ML-DFT-r2SCAN gives hydrogen in molybdenum at 400 K a free energy of grain boundary segregation of -0.94 eV.